Machine-learning estimates, not calculations

surrogate r²SCAN+rVV10 run on orthorhombic Mo2C(010)/pyroxene-type BiGaO3(010) junction (remark: this method failed a lab check: work of separation) finished: W_sep = 1.8 J/m2